Estimates from a network trained on simulations for known or invented materials (not simulated directly).

[ML-HSE06] Cu2Nb2O7 [P-1]: predicted band gap = 3.5 eV